Machine-learning estimates, not calculations

## monoclinic HfO2, nearest-neighbour configuration of S occupying one O site and the Fe_Hf substitutional defect
ML-HSE06 results
neutral complex dissociation energy: 1.97 eV

## 4H-SiC, P-on-Si substitution paired with a single C vacancy at nearest-neighbour distance
estimated HSE06 results
remark: shallow levels aren't counted
transition level below conduction band (+3/+2): 2.47 eV

## silicon, B on Si's site next to interstitial N
ML-predicted HSE06 results
binding energy (positive if they attract) (Fermi level at the conduction band's bottom): 0.31 eV

## α-Al2O3, Cl on O's site next to Ge on Al's site
surrogate HSE06 results
remark: shallow levels aren't counted
ε(-1/-2) above the valence band maximum: 7.34 eV